Learned estimates of DFT results for possibly hypothetical materials (not simulated directly)

Calculations on antisite Ge on the Rb sublattice in Rb$_4$GeO$_4$ (No. 63) with ML-HSE06 (remark: further charges may be stable) yield a charge-state transition level (1+/0) referenced to the VBM of 3.3 eV.
Calculations on a substitutional K impurity at the Ba site in barium zirconium oxide (Ba$_2$ZrO$_4$) (No. 139) with ML-DD-RSH-CAM (remark: further charges may be stable) yield a charge-state transition level (1+/0) referenced to the VBM of 1.4 eV.
With ML-r2SCAN+rVV10 with HSE06 band edges, we obtain for a substitutional P impurity at the Si site in SiSe$_2$ (No. 14) (remark: further charges may be stable) a charge-state transition level (1+/0) referenced to the VBM of 1.7 eV.
Calculations on antisite Al on the S sublattice in silver aluminum sulfide (AgAl$_5$S$_8$) (No. 111) with ML-DD-RSH-CAM (remark: further charges may be stable) yield a charge-state transition level (1+/0) referenced to the VBM of 1.9 eV.